Neural-network predictions for known or invented materials

Ca$_{5}$S$_{4}$Se in #12, T/K = 300 by ML-r2SCAN+rVV10 → isotopically pure lattice thermal conductivity 10.7 W/(m K)
Rb2AsTe2 in P-3 by ML-r2SCAN+rVV10 → mean lattice thermal conductivity with one isotope of each element at 300 K by the Boltzmann equation in r2SCAN 0.35 W/(m K)
GePdZr in #216, temperature: 300 by ML-DFT (r2SCAN) → mean lattice thermal conductivity with one isotope of each element at 300 K by the Boltzmann equation in r2SCAN 20.0 W/(m K)
FrLiMgSe2 in I-4m2, at 300 K by ML-r2SCAN+rVV10 → isotopically pure lattice thermal conductivity 2.14 W/(m K)